Estimates for ideal, clean interfaces

estimated r²SCAN+rVV10 predicts that a 3C-Ag(111)/rhombohedral ScAlCO(01-12) stack (remark: this method failed a lab check: work of separation) has a work of separation of 1 J m⁻².
estimated r²SCAN+rVV10 gives a hexagonal ZnS(10-10) [4H polytype]/orthorhombic Y3TaO7(110) stack a work of separation of 1.1 J m⁻².
estimated r²SCAN+rVV10 predicts that a cubic AlAs(110)/orthorhombic Ag5SbS4(010) stack has a work of separation of 0.9 J m⁻².
estimated r²SCAN+rVV10 gives P42/mnm RuO2(100) on R-3m Bi(01-12) a work of separation of 1 J m⁻².
estimated r²SCAN+rVV10 predicts that a face-centered cubic Au(100)/CsCl-type YAg(110) stack has a work of separation of 3 J m⁻².
estimated r²SCAN+rVV10 gives a CuAu-type NbIr(110)/hexagonal Hf5Ge3(10-10) stack a work of separation of 4.9 J m⁻².
estimated r²SCAN+rVV10 predicts that a monoclinic MgGeO3(11-1)/trigonal SnSe2(0001) stack has a work of separation of 0.4 J m⁻².
estimated r²SCAN+rVV10 gives Sc(0001) in contact with Li3PO4(110) (remark: this method failed a lab check: a work of adhesion's change between two substrates) a work of separation of 0.9 J m⁻².
estimated r²SCAN+rVV10 gives a CuAu-I-type MnPt(001)/hexagonal Mg(10-10) stack a work of separation of 2.8 J m⁻².
estimated r²SCAN+rVV10 gives a P-AuBr(001)/tetragonal Sr4As2O(001) stack a work of separation of 0.4 J m⁻².
estimated r²SCAN+rVV10 predicts that a L12-ordered CuAu3(100)/hexagonal MoS2(0001) stack (remark: this method failed a lab check: work of separation) has a work of separation of 1 J m⁻².
estimated r²SCAN+rVV10 gives P63/mmc MnTe(10-10) on Pmn21 Ag3PSe4(010) a work of separation of 0.5 J m⁻².
estimated r²SCAN+rVV10 gives a face-centered cubic Pd(110)/monoclinic Bi2In4S9(100) stack (remark: this method failed a lab check: work of separation) a work of separation of 1.4 J m⁻².
estimated r²SCAN+rVV10 gives a rhombohedral LiCoO2(10-14)/cubic ZnTe(100) stack a work of separation of 0.5 J m⁻².
estimated r²SCAN+rVV10 gives a hexagonal Ti(10-11)/cubic LaNi2(111) stack a work of separation of 2.9 J m⁻².
estimated r²SCAN+rVV10 gives a TiSi2(001) [Cmcm]/cubic SrF2(110) stack (remark: this method failed a lab check: work of separation) a work of separation of 0.6 J m⁻².